Machine-learning estimates, not calculations

{"compound": "monoclinic HfO2", "system": "Sn at a site normally held by Hf immediately neighbouring the Na_Hf substitutional defect", "method": "ML-HSE06", "remark": "shallow levels aren't counted", "ε(+1/0) measured down from the conduction band edge [eV]": 5.1}